{"compound": "tetragonal VCrLi2O4", "space_group": "I-4m2", "method": "ML-HSE06 with spin-orbit coupling where it matters, averaged at 300 K, over all directions", "avg. m_h* at the HSE06 level [mₑ]": 3.01}
{"compound": "SiGe (110) deposited on CdCN2 (01-12)", "method": "ML-r²SCAN+rVV10 with HSE06 band edges", "valence band offset E_v(SiGe) − E_v(CdCN2) [eV]": 1.91}
{"compound": "orthorhombic GaIn2BaGe", "space_group": "Imm2", "method": "ML-r2SCAN meta-GGA", "predicted band gap E_g [eV]": 0.00}
{"compound": "P63/mmc NiSb(10-11) on Pnma SrTa2O6(100)", "method": "ML-r²SCAN+rVV10 with HSE06 band edges", "remark": "this method failed a lab check", "n-type barrier height [eV]": 0.50}
{"compound": "rhombohedral Zn7Nb6(11-20) surface", "space_group": "R-3m", "method": "ML-r2SCAN meta-GGA", "surface energy [J m-2]": 2.20}
{"compound": "monoclinic FeSb3O6", "space_group": "P2_1/c", "method": "ML-r²SCAN+U+rVV10", "predicted band gap E_g [eV]": 1.84}
{"compound": "Al0.375Ga0.625As/Zn0.6875Cd0.3125Se0.5625Te0.4375 on InP(001)", "method": "ML-HSE06+SOC", "remark": "this method failed a lab check", "valence band offset E_v(Al0.375Ga0.625As) − E_v(Zn0.6875Cd0.3125Se0.5625Te0.4375) [eV]": 0.29}
{"compound": "Mn9V3Te6Se8S2", "space_group": "C2/m", "method": "ML-HSE06 hybrid DFT", "predicted band gap E_g [eV]": 0.00}
{"compound": "hexagonal TaMgON(21-30) surface", "space_group": "P6_3mc", "system": "from the bulk band edges", "method": "ML-HSE06 hybrid DFT", "VBM depth below vacuum [eV]": 3.68}
{"compound": "tetragonal V4CaNa2O12", "space_group": "P4/nbm", "system": "at 300 K", "method": "ML-r2SCAN meta-GGA", "monoisotopic lattice thermal conductivity [W/(m·K)]": 1.92}
{"compound": "ilmenite-type MnCoO3(0001) surface", "system": "from the bulk band edges", "method": "ML-HSE06 hybrid DFT", "VBM depth below vacuum [eV]": 5.79}
{"compound": "CaSn0.5Ti0.5O3/NaNbO3 on La0.5Y0.5ScO3(001)", "method": "an ML model of a dielectric-dependent hybrid+SOC", "remark": "this method failed a lab check", "conduction band offset E_c(NaNbO3) − E_c(CaSn0.5Ti0.5O3) [eV]": -1.34}
{"compound": "β-Al1.25In0.5Ga0.25O3/β-AlIn0.25Ga0.75O3 on β-Ga2O3(−201)", "method": "an ML model of a dielectric-dependent hybrid+SOC", "remark": "this method failed a lab check", "valence band offset E_v(β-Al1.25In0.5Ga0.25O3) − E_v(β-AlIn0.25Ga0.75O3) [eV]": 0.17}
{"compound": "Si2BAs", "space_group": "P-4", "system": "(101) surface", "method": "ML-RPBE", "CO adsorption energy (RPBE) [eV]": -0.92}
{"compound": "orthorhombic antimony(V) oxide", "space_group": "P2_12_12_1", "method": "ML-r2SCAN meta-GGA", "predicted band gap E_g [eV]": 1.70}
{"compound": "tetragonal Mo2Gd2O7", "space_group": "I4_1/a", "method": "ML-HSE06 hybrid DFT", "predicted band gap E_g [eV]": 0.93}
{"compound": "orthorhombic CuPrSeBr2", "space_group": "Cmcm", "method": "ML-r²SCAN and r²SCAN+rVV10", "ε_s": 11.0}
{"compound": "monoclinic Sn2NiTi5", "space_group": "C2/m", "method": "ML-r2SCAN meta-GGA", "unscreened plasma frequency [eV]": 1.70}
{"compound": "NaLuS2 (0001) deposited on Ge2ON2 (010)", "method": "ML-r²SCAN+rVV10 with HSE06 band edges", "valence band offset E_v(NaLuS2) − E_v(Ge2ON2) [eV]": 1.59}
{"compound": "amorphous Si20.5Nb11O68.5", "method": "ML-r²SCAN+rVV10", "remark": "a learned potential made the glass", "mass density (ρ) [g/cm^3]": 2.90}
{"compound": "AlInAs2 (100) [zincblende (110)]/Al5C3N (0001) interface", "method": "ML-r²SCAN+rVV10", "remark": "this method failed a lab check", "work of separation [J m-2]": 0.52}
{"compound": "NaS2", "space_group": "Pa-3", "method": "ML-r²SCAN and r²SCAN+rVV10", "ion-clamped dielectric constant": 3.66}
{"compound": "cubic Rh3La(211) surface", "space_group": "Pm-3m", "method": "ML-r2SCAN meta-GGA", "E_vac − E_F [eV]": 3.37}
{"compound": "cubic RuPd6La12(310) surface", "space_group": "Im-3", "method": "ML-r2SCAN meta-GGA", "surface energy [J m-2]": 0.83}
{"compound": "TmAl16Si2Mo6Os2", "space_group": "Cm", "method": "ML-r2SCAN meta-GGA", "unscreened plasma frequency [eV]": 2.08}
{"compound": "IrP3 (100)/Ba2HfS4 (001) interface", "method": "ML-r²SCAN+rVV10", "remark": "this method failed a lab check", "work of separation [J m-2]": 0.85}
{"compound": "amorphous Zr89Ge7Te4 oxide", "method": "ML-r²SCAN+rVV10", "remark": "a learned potential made the glass", "mass density (ρ) [g/cm^3]": 5.45}
{"compound": "monoclinic Al2Zn3CdCu2Te8", "space_group": "C2", "method": "ML-r2SCAN meta-GGA", "predicted band gap E_g [eV]": 1.49}
{"compound": "rhombohedral bismuth", "space_group": "R-3m", "system": "dilute solid solution of tin", "method": "ML-r²SCAN+rVV10", "solution energy referenced to the solute's elemental chemical potential [eV]": 0.24}
{"compound": "Ta5B6 (111) on BaCu2Se2 (100)", "method": "ML-r²SCAN+rVV10 with HSE06 band edges", "remark": "this method failed a lab check", "n-type barrier height [eV]": 0.96}
{"compound": "Sb impurity in Ta at T = 600 K", "method": "ML-r2SCAN meta-GGA", "segregation free energy at grain boundaries (ΔF_seg) [eV]": -0.72}
{"compound": "amorphous GeAsTe (atomic ratio Ge:As:Te = 20:13:67)", "method": "ML-r²SCAN+D3", "remark": "a learned potential made the glass", "formation energy E_f [eV atom⁻¹]": 0.09}